Estimated by a model fitted to DFT

| Formula | Symmetry | System | Method | Remark | Result |
|---|---|---|---|---|---|
| HfZrO₄ (HZO) | Pc, monoclinic | Sr–Al complex (Sr_Hf–Al_Hf), an ordered alloy | estimated HSE06 | - | pairing energy for Fermi level in the middle of the gap (isolated defects minus complex) 0.09 eV |
| hafnon (hafnium silicate) | - | Be–Be complex (Be_Si–Be_Hf) | ML-predicted HSE06 | shallow levels aren't counted | transition level ε(−3/−2) measured from the VBM 2.64 eV |